Estimates from a network trained on simulations for known or invented materials (not calculations).

According to ML-r²SCAN, intermetallic Ti6CoIn in Pm-3, No. 200 has a plasma frequency of 2.19 eV.
At the ML-r²SCAN level, the yttrium indium nitride YInN2 in P3m1, No. 156 shows an estimated band gap of 1.27 eV.
According to ML-r2SCAN+rVV10 with HSE06 band edges, the Ga(010)–1L GeS interface (remark: this method failed a lab check) has an electron barrier of 1.03 eV.
According to ML-r2SCAN and HSE06, the calcium iridium oxide Ca7Ir4O19 in P-1, No. 2 has an electronic permittivity of 6.55.
At the ML-r2SCAN+U level, a (001)-oriented surface of chromium tantalum oxide CrTaO4 in C2/m, No. 12 (from the bulk band edges) shows an ionization potential of 6.22 eV.
At the ML-r2SCAN+rVV10 level, the cesium nickel telluride Cs2NiTe16 in P42/nbc, No. 133 shows a mean lattice thermal conductivity with one isotope of each element at 300 K by the Boltzmann equation in r2SCAN of 0.34 W/(m K).
At the ML-HSE06 with spin-orbit coupling where it matters, over all directions level, the scandium indium oxide ScInO3 in P63cm, No. 185 shows a mean electron effective mass of 0.40 electron masses.
At the ML-r²SCAN level, crystalline Fe3Ni on a-ZrO2, with 2 interfacial O atoms per nm² (remark: a learned potential made the glass) shows a unrelaxed work of separation of 2.34 J/m².
At the ML-r²SCAN level, TiAl2Cu2PbO7 in R-3m, No. 166 (temperature: 300) shows a mean lattice thermal conductivity with one isotope of each element at 300 K by the Boltzmann equation in r2SCAN of 6.0 W/(m K).
According to ML-r²SCAN, Be in Mo at 850 K has a free energy of segregation to grain boundaries of -1.32 eV.
At the ML-HSE06 with spin–orbit coupling level, Al0.9375Ga0.0625As/GaAs0.8125P0.1875 on GaAs(001) (remark: this method failed a lab check) shows an electron barrier from the first layer into the second of -0.02 eV.
At the ML-HSE level, amorphous La48As36Y16 oxide (remark: a learned potential made the glass) shows an estimated gap with tail states of 5.00 eV.
At the ML-r²SCAN level, Ag7ScF12 in R-3 shows a plasma frequency of 0.57 eV.
According to ML-r2SCAN+rVV10, SrBa5Sb4 in C2/m has a formation energy of -1.21 eV per atom.
According to ML-r2SCAN with hybrid band edges, a-La0.6Mg0.4O1.3 on top of InAs (remark: a learned potential made the glass; this method failed a lab check) has an electron barrier of 3.28 eV.
According to ML-r2SCAN+rVV10, the indium gold antimonide In2AuSb in F-43m, No. 216 has a shear modulus of 9.2 GPa.
According to ML-r²SCAN, Ta2RhPd in P4/mmm has a bulk modulus of 242 GPa.
According to ML-r²SCAN, PdNbO4 in Amm2 has a bulk modulus of 187 GPa.
According to ML-r2SCAN with hybrid band edges, a-Si0.9Ho0.1O1.95 on top of 4H-SiC (remark: a learned potential made the glass; this method failed a lab check; 4f levels left out) has an electron barrier of 2.66 eV.
At the ML-r2SCAN+rVV10 level, Si3B7AsP7 in R3m, No. 160 shows a hole mass of 0.43 m_e.
According to ML-GGA-PBEsol, TiNb2Cu3Ge2 in Cmmm has a resistivity at 300 K of 35.1 μΩ cm.
According to ML-r²SCAN, Ca on 6H-SiC(000-1) has an interface energy of 1.07 J/m².
At the ML-r²SCAN level, SiYTaOxNy glass (Si:Y:Ta = 80:14:6, O:N = 94:6) (remark: a learned potential made the glass) shows an estimated gap with tail states of 3.82 eV.
At the ML-r²SCAN level, a (111)-oriented surface of yttrium rhodium boride YRh2B2 in Fddd, No. 70 shows a work function of 3.31 eV.
According to an ML model of a learned potential, Y0.83Si0.1Mg0.07O1.515 glass has a density of 4.72 g/cm³.
At the ML model of a dielectric-dependent hybrid with spin–orbit coupling level, the SrZr0.75Sn0.25O3–BaSnO3 heterointerface, (001) orientation, at the in-plane lattice constant of KTaO3 (remark: this method failed a lab check) shows an electron barrier from the first layer into the second of -2.84 eV.
According to ML-HSE, Mn on Ti's site in BaTiF6 in R-3m (remark: further charges may be stable) has a transition level above valence band (0/-1) of 3.81 eV.
According to ML-r2SCAN+rVV10, the MgAl2O4(001) (spinel type)–Os(0001) interface (remark: this method failed a lab check) has a work of separation of 0.87 J/m².
According to ML-r2SCAN with HSE06 band edges, a V_As center in MgZnGe2As4 in I-4, No. 82 (remark: further charges may be stable) has a transition level above valence band (0/-1) of 0.47 eV.
At the ML model of a dielectric-dependent hybrid with spin–orbit coupling level, the β-Al1.25In0.5Ga0.25O3–β-Al0.5In0.25Ga1.25O3 heterointerface, (010) orientation, at the in-plane lattice constant of β-Ga2O3 (remark: this method failed a lab check) shows a hole barrier from the first layer into the second of -0.24 eV.
At the ML-r2SCAN+rVV10 level, a (210)-oriented surface of intermetallic Sc2BiRh in P4/mmm, No. 123 shows a surface energy of 1.03 J/m².
At the ML-DD-RSH-CAM level, Nb on Th's site in Ca2ThSi8O20 in I422 (remark: further charges may be stable) shows a transition level above valence band (0/-1) of 7.61 eV.